Output of a DFT surrogate for materials that may not exist.

ML-r2SCAN meta-GGA run on Cu3Au-type Rh₃Hf, (111) surface finished: vacuum work function = 4.55 eV
an ML model of the study of adsorption in HSE06+D4 (starting from r2SCAN's structures) run on ordered Sc₀.₄Ga₀.₆N (P3m1), (011̄2) surface finished: Cl adsorption energy (HSE06+D4) = -1.18 eV